Machine-learning estimates, not calculations

Formula  Theory  Remark  Result
C2/m CuAl(001) on top of P4/mbm YB$_4$(100)  estimated r²SCAN+rVV10  -  interface separation energy 2.58 J/m2
Pnma LaRhO$_3$(100) on top of R3c BiFeO$_3$(11$\bar{2}$0)  estimated r²SCAN+rVV10  -  interface separation energy 3.08 J/m2
P2$_1$/c Pt$_5$Se$_4$(001) on top of I4$_1$/amd MoB(001)  estimated r²SCAN+rVV10  -  interface separation energy 2.03 J/m2
P4/nmm Bi$_2$OS$_2$(001) on top of Cmc2$_1$ BaMgF$_4$(010)  estimated r²SCAN+rVV10  -  interface separation energy 0.51 J/m2
Fm$\bar{3}$m Pd(111) on top of Pm$\bar{3}$m ThRh$_3$(111)  estimated r²SCAN+rVV10  -  interface separation energy 3.77 J/m2
Cmcm ZrSi$_2$(001) on top of P$\bar{3}$m1 PtSe$_2$(0001)  estimated r²SCAN+rVV10  -  interface separation energy 0.84 J/m2
P$\bar{6}$2m TaN(11$\bar{2}$0) on top of I4/mcm CuAl$_2$(211)  estimated r²SCAN+rVV10  -  interface separation energy 2.14 J/m2
I4/mmm Rb$_2$HgO$_2$(001) on top of I$\bar{4}$2m Cu$_2$CdSnS$_4$(001)  estimated r²SCAN+rVV10  -  interface separation energy 0.32 J/m2
Cmcm ZrSi$_2$(001) on top of Pnma IrGe(011)  estimated r²SCAN+rVV10  -  interface separation energy 2.6 J/m2
P6/mmm BaAg$_5$(10$\bar{1}$0) on top of P4/mmm TaRu(101)  estimated r²SCAN+rVV10  -  interface separation energy 2.68 J/m2
P4$_1$2$_1$2 SiO$_2$(101) on top of I4/mmm Ba$_3$In$_2$O$_6$(001)  estimated r²SCAN+rVV10  -  interface separation energy 1.97 J/m2
P$\bar{3}$m1 Ni$_2$In$_3$(01$\bar{1}$1) on top of I$\bar{4}$2d ZnSiAs$_2$(110)  estimated r²SCAN+rVV10  this method failed a lab check: work of separation  interface separation energy 1.28 J/m2
P2$_1$3 CoSi(100) on top of Pm$\bar{3}$n Cr$_3$Si(110)  estimated r²SCAN+rVV10  -  interface separation energy 4.68 J/m2
Fm$\bar{3}$m SrO(100) on top of I4/mmm K$_2$MgH$_4$(001)  estimated r²SCAN+rVV10  -  interface separation energy 0.27 J/m2
Pm$\bar{3}$m TmTl(111) on top of I4/m Ti$_5$Se$_4$(110)  estimated r²SCAN+rVV10  -  interface separation energy 1.42 J/m2
Fm$\bar{3}$m LaS(100) on top of P4$_2$/m PdS(001)  estimated r²SCAN+rVV10  this method failed a lab check: work of separation  interface separation energy 2.4 J/m2
Pm$\bar{3}$m HfRu(100) on top of Cmcm TiSi$_2$(001)  estimated r²SCAN+rVV10  -  interface separation energy 4.5 J/m2
corundum-structured Ga$_2$O$_3$(0001) with a TiAl(101) overlayer  estimated r²SCAN+rVV10  this method failed a lab check: a work of adhesion's change between two substrates  work of interfacial separation per unit area 2.04 J/m2
Cmcm Pd$_3$Te$_2$(110) on top of Im$\bar{3}$m W(110)  estimated r²SCAN+rVV10  -  interface separation energy 3.83 J/m2
Fd$\bar{3}$m YIr$_2$(100) on top of Pm$\bar{3}$m LaPd$_3$(100)  estimated r²SCAN+rVV10  -  interface separation energy 3.63 J/m2
I4/mmm In(110) on Immm Li2PdO2(001)  estimated r²SCAN+rVV10  this method failed a lab check: work of separation  interface separation energy 0.48 J/m2
P$\bar{6}$m2 WN(10$\bar{1}$2) on top of Pnma HfSi(001)  estimated r²SCAN+rVV10  -  interface separation energy 3.85 J/m2
P6$_3$/mmc WB$_2$(0001) on top of P6$_3$mc AlN(10$\bar{1}$0)  estimated r²SCAN+rVV10  this method failed a lab check: work of separation  interface separation energy 3.65 J/m2
Im$\bar{3}$m Mo(100) on top of Pm$\bar{3}$m BaNbO$_3$(100)  estimated r²SCAN+rVV10  -  interface separation energy 2.89 J/m2
P2$_1$3 RhSi(100) on top of Fm$\bar{3}$m TiN(100)  estimated r²SCAN+rVV10  -  interface separation energy 1.75 J/m2
Ce(111) on Si2N2O(110) (sinoite structure)  estimated r²SCAN+rVV10  this method failed its lab check  work of interfacial separation per unit area 2.62 J/m2
R$\bar{3}$m KDyS$_2$(0001) on top of Cmc2$_1$ Cs$_2$S$_3$(110)  estimated r²SCAN+rVV10  -  interface separation energy 0.5 J/m2
P$\bar{6}$m2 TaN(10$\bar{1}$0) on top of P6$_3$mc CdSe(0001)A  estimated r²SCAN+rVV10  this method failed a lab check: work of separation  interface separation energy 0.46 J/m2
Cd(0001) on VSi2(11−21) (C40 structure)  estimated r²SCAN+rVV10  this method has passed no lab check, and failed one on pairs that react  work of interfacial separation per unit area 1.36 J/m2
Ibam V$_6$Si$_5$(010) on top of P4/mmm NbRu(101)  estimated r²SCAN+rVV10  -  interface separation energy 4.69 J/m2
TaN-terminated Ta$_2$N(10$\bar{1}$1) with an Os(0001) overlayer  estimated r²SCAN+rVV10  this method has passed no lab check, and failed one on pairs that react  work of interfacial separation per unit area 3.81 J/m2
R$\bar{3}$m MoB$_2$(10$\bar{1}$4) on top of P6$_3$/m Si$_3$N$_4$(10$\bar{1}$0)  estimated r²SCAN+rVV10  this method failed a lab check: work of separation  interface separation energy 3.11 J/m2